Estimated by a model fitted to DFT

At the estimated HSE06 level, Cl on C's site next to Ti on Si's site in 4H-SiC shows a binding energy, neutral complex from neutral partners of 1.44 eV.